compound	space group	case	functional	remark	result
YHf4Te8	R-3m	-	ML-r2SCAN meta-GGA	-	absorption of a small sphere in water (700 to 1350 nm) 9 μm²/μm³
Se0.46Ge0.28Si0.15Te0.11 glass	-	-	ML-r²SCAN+rVV10	a learned potential made the glass	mean coordination 3
Al5 In1 Y2	Cmcm, #63	-	ML-r2SCAN meta-GGA	-	density 4.3 g/cm³
Co6 Fe2 Ga4 Na3 Rb9 Se24	P2_1, #4	-	ML-HSE06 hybrid DFT	-	density 4.1 g/cm³
O3 Sr1 Zn1	P2_1/c, #14	neutral V_{O} center, O-rich	ML-r2SCAN meta-GGA	-	change of net moment 0.0 μB
Hf1 Rh6 Sc1	P4/mmm, #123	-	ML-r2SCAN meta-GGA	-	daylight through a 10 nm film 24 %
K2Mn2O3	P21/c	-	ML-HSE06 hybrid DFT	-	electronic polarisability 12 Å³ per formula unit
Ge4 In4 Ir5 Re2 Rh5	R3m, #160	-	ML-r2SCAN meta-GGA	-	log moment slope with log volume 3.8
Cu2 O13 V6	C2/m, #12	-	ML-r2SCAN meta-GGA	-	Young's modulus 134 GPa
Ge1 Mn1 Ni6	P4/mmm, #123	-	ML-r2SCAN meta-GGA	-	spin polarisation of current 53 %
Ta2Mo6Sc	P-3m1	-	ML-r2SCAN meta-GGA	-	resistivity times mean free path 11 ×10⁻¹⁶ Ω m²
Co1 O6 Sr2 W1	Fm-3m, #225	-	ML-HSE06 hybrid DFT	-	predicted least direct gap 3.3 eV
B7 Ir13 Mg7 Mn1 Ti1	C2/m, #12	-	ML-r2SCAN meta-GGA	-	interband ε2 (0.75 eV) 30
TlCs2Se2	I4/mmm	-	ML-r2SCAN meta-GGA	-	interband ε2 (2 eV) 1.1
Ge1 Hf1 O6 Ti1	Aem2, #39	-	ML-r2SCAN meta-GGA	-	density 6.8 g/cm³
Co2 F11 Sc1 Sr2	P4_2/m, #84	-	ML-r²SCAN+U shifted to the HSE06 gap	-	direct absorption at 589 nm 0 per μm
KHf2(NbO4)3	R-3c	at 300 K	ML-r2SCAN meta-GGA	-	median lifetime (heat carriers) 1.1 ps
Os3 Sc2 Ta1	R3, #146	-	ML-r2SCAN meta-GGA	-	reflectance (dip in reflectance) 49 %
Hf2Zr6Be2Pd	P1	-	ML-r2SCAN meta-GGA	-	interband ε2 (0.75 eV) 60
Pd1 Rh2 Ru2 Ta3	P6_3/mmc, #194	-	ML-r2SCAN meta-GGA	-	mean interband ε2 from 800 to 2500 nm 46
Al2 Cu1 W5	I4/mmm, #139	-	ML-r2SCAN meta-GGA	-	mean sound speed 3.1 km/s
Cu1 K1 Na4 O2 S1	P4/mmm, #123	-	ML-r2SCAN meta-GGA	-	zero point energy 40 meV/atom
Hf3Zn3C	Fd-3m	-	ML-r2SCAN meta-GGA	-	absorption of a small sphere in water (400 to 700 nm) 16 μm²/μm³
Sb3 Sr5	P6_3/mcm, #193	-	ML-r²SCAN+rVV10	-	unscreened plasma energy of free electrons 0.9 eV